monoclinic Nb1 O4 Tm1 [P2/c]; ML-r2SCAN; average LO phonon energy: 70.8 meV
tetragonal B2 O25 Pb3 Ti8 [P4/mbm]; ML-r2SCAN; average LO phonon energy: 73.5 meV
BaSnSi3O9 [P-6c2]; ML-r2SCAN; average LO phonon energy: 54.7 meV
orthorhombic perovskite NdLuO3; ML-r2SCAN; average LO phonon energy: 58.6 meV
monoclinic Mg1 O8 P2 Sn1 [C2/m]; ML-r2SCAN; average LO phonon energy: 69.2 meV
rhombohedral Al1 B2 O6 Sc1 [R-3]; ML-r2SCAN; average LO phonon energy: 90.5 meV
YSiTe3 [P-31m]; ML-r2SCAN+rVV10 and r2SCAN; average LO phonon energy: 22.6 meV
Cd2HgCl4F2 [Pnnm]; ML-r2SCAN+rVV10 and r2SCAN; average LO phonon energy: 25.5 meV
K2Al2PoS3 [C2]; ML-r2SCAN; average LO phonon energy: 25.7 meV
Rb2Ca3Si3O10 [C2/c]; ML-r2SCAN; average LO phonon energy: 52.1 meV
EuScOF4 [Pm]; ML-r2SCAN; average LO phonon energy: 56.9 meV
orthorhombic B3 F3 Li2 O4 [P2_12_12_1]; ML-r2SCAN; average LO phonon energy: 83.6 meV
orthorhombic Al1 Sc3 Se6 [Cmc2_1]; ML-r2SCAN; average LO phonon energy: 33.1 meV
orthorhombic O6 S2 Si1 [Cmc2_1]; ML-r2SCAN; average LO phonon energy: 87.6 meV
Ca4PdO6 [R-3c]; ML-r2SCAN; average LO phonon energy: 57.2 meV
triclinic Cs2 Cu6 Li3 Rb1 Se6 [P-1]; ML-r2SCAN+rVV10 and r2SCAN; average LO phonon energy: 16.3 meV
Y3Gd5O12 [Ia-3d]; ML-r2SCAN; average LO phonon energy: 61.7 meV
SrLiTbSe3 [P21/m]; ML-r2SCAN; average LO phonon energy: 25.8 meV
rhombohedral F4 La2 S1 [R-3m]; ML-r2SCAN; average LO phonon energy: 45.6 meV
monoclinic Ge1 O6 Se2 [P2_1/c]; ML-r2SCAN; average LO phonon energy: 71.0 meV
tetragonal La1 O2 Se1 Y1 [I4mm]; ML-r2SCAN; average LO phonon energy: 39.0 meV
tetragonal Cl4 Se1 Tl6 [P4/mnc]; ML-r2SCAN+rVV10 and r2SCAN; average LO phonon energy: 19.8 meV
tetragonal Ba1 O4 Se1 [I4_1/a]; ML-r2SCAN; average LO phonon energy: 33.7 meV
BeCdSn2P4 [I-42m]; ML-r2SCAN+rVV10 and r2SCAN; average LO phonon energy: 38.9 meV
monoclinic Al3 Cd1 Cs7 K3 Sb7 [P2_1]; ML-r2SCAN+rVV10 and r2SCAN; average LO phonon energy: 13.2 meV
BaMgO2 [Pnma]; ML-r2SCAN; average LO phonon energy: 52.4 meV
orthorhombic B1 Gd4 O14 Sb2 Y1 [Imma]; ML-r2SCAN; average LO phonon energy: 60.1 meV
tetragonal In2 Se2 Te1 [I4_1md]; ML-r2SCAN+rVV10 and r2SCAN; average LO phonon energy: 18.8 meV
tetragonal Be1 Cu2 Se2 [I4/mmm]; ML-r2SCAN; average LO phonon energy: 29.9 meV
orthorhombic Mg3 O7 Ti2 [Fmm2]; ML-r2SCAN; average LO phonon energy: 82.9 meV
rhombohedral As2 In15 S15 Sb3 [R3m]; ML-r2SCAN+rVV10 and r2SCAN; average LO phonon energy: 30.1 meV
orthorhombic In1 O4 Rh1 Zn1 [Imma]; ML-r2SCAN; average LO phonon energy: 54.8 meV